Machine-learning estimates, not calculations

Within ML-r²SCAN+rVV10, V(110) on ZrO2(111) (baddeleyite structure) (remark: this method failed a lab check: a work of adhesion's change between two substrates) is found to have a work of separation (WoS) of 2.5 J m⁻².
a film of CuAu3(110) (Pm-3m) on LaCuO3(01-12) (R-3c) was studied in ML-r²SCAN+rVV10, where its work of interfacial separation equals 2.3 J m⁻².
P4/mbm V3B2(201) on P-43m Cu3NbSe4(110) was studied in ML-r²SCAN+rVV10 (remark: this method failed a lab check: work of separation), where its work of interfacial separation equals 2.3 J m⁻².
a film of Ti2InN(0001) (P6_3/mmc) on LaMg(100) (Pm-3m) was studied in ML-r²SCAN+rVV10, where its work of interfacial separation equals 2.4 J m⁻².
a film of PtSn(10-11) (P6_3/mmc) on RhSi(100) (P2_13) was studied in ML-r²SCAN+rVV10, where its work of interfacial separation equals 2.5 J m⁻².
Within ML-r²SCAN+rVV10, a film of Nd2O2Se(01-11) (P-3m1) on CaSnO3(01-12) (R-3) is found to have a work of interfacial separation of 1.3 J m⁻².
Within ML-r²SCAN+rVV10, Fm-3m Au(100) on P21/m HfTe3(001) is found to have a work of interfacial separation of 1.2 J m⁻².
a film of Bi3Se4(0001) (R-3m) on NiSi(111) (Pnma) was studied in ML-r²SCAN+rVV10, where its work of interfacial separation equals 1.5 J m⁻².
a film of CsHgF3(110) (Pm-3m) on ZnS(110) (F-43m) was studied in ML-r²SCAN+rVV10, where its work of interfacial separation equals 1 J m⁻².
Within ML-r²SCAN+rVV10, P63/mmc Ta3AlC2(0001) on Fm-3m Be2C(111) (remark: this method failed a lab check: work of separation) is found to have a work of interfacial separation of 4.6 J m⁻².
a film of SnO2(100) (P4_2/mnm) on ThNiSn(110) (F-43m) was studied in ML-r²SCAN+rVV10, where its work of interfacial separation equals 2.7 J m⁻².
Within ML-r²SCAN+rVV10, Cu3Au(111)/zircon-type ZrSiO4(100) (remark: this method failed a lab check: a work of adhesion's change between two substrates) is found to have a work of separation (WoS) of 0.8 J m⁻².